Properties predicted by machine learning for real and hypothetical materials (not simulated directly).

At the ML-DFT-PBEsol level, Nb₂B₂N [#166] shows an electrical resistivity at 300 K of 14.2 μΩ-cm. According to ML-r2SCAN+rVV10 with HSE06 band edges, Mg on Al's site in AlSb [P63mc] (remark: further charges may be stable) has a (0/-1) level relative to the valence band maximum of 0.04 eV. According to ML-r2SCAN+rVV10, the (011) surface of YCrSe3 [Pnma] has an ionization potential of 5.47 eV. At the ML-r2SCAN+rVV10 with HSE06 band edges level, a N-for-Se substitution in yttrium scandium selenide (YScSe₃) [#12] (remark: further charges may be stable) shows a (0/-1) level relative to the valence band maximum of 0.01 eV. At the ML-DFT-HSE06 level, Tb2YLuO6 [C2/m] shows an electronic dielectric constant of 3.73. According to ML-DFT-r2SCAN, the (103̄) face of potassium metaarsenate [#14] (from the bulk band edges) has an ionization potential of 7.28 eV. According to ML-DFT-HSE06, the (001) face of calcium zinc phosphate [#2] (from the bulk band edges) has an ionization potential of 8.89 eV. According to ML-r2SCAN+rVV10 with HSE06 band edges, the Pnma GdScO₃(001)/P4̄m2 AlInP₂(112) [zincblende (110)] interface, lattice match 4 (remark: 4f levels left out) has a valence band offset Ev(GdScO₃) − Ev(AlInP₂) of -2.16 eV. At the ML-DFT-PBEsol level, potassium palladium sulfide (K₂Pd₃S₄) [#69] shows an E_form of -0.74 eV/atom. At the ML-r2SCAN+rVV10 level, NaLiZrAg₂Te₄ [#64] shows a mh* of 0.65 m_0. According to ML-DFT-r2SCAN, Ca₂Sc₁₁In₈Ni₄Ir [#123] has a predicted band gap of 0.00 eV. At the ML-DFT-PBEsol level, scandium nickel silicide (ScNi₂Si₃) [#139] shows an electrical resistivity at 300 K of 25.4 μΩ-cm.